Estimates from a network trained on simulations for possibly hypothetical materials (not calculations)

We ran ML-r2SCAN with HSE06 band edges on NiGe on 4H-SiC(000-1) (remark: this method failed a lab check) and found that its p-type Schottky barrier height is 1.70 eV. We ran ML-r2SCAN with HSE06 band edges on ZnO (0001) covered by Ru2Si (remark: this method failed a lab check) and found that its p-type Schottky barrier height is 2.86 eV.